Machine-learning estimates, not calculations

[ML-r2SCAN+rVV10] aluminum(111) on a Nb3Al2C(100) substrate: work of separation per unit area = 3.32 J/m²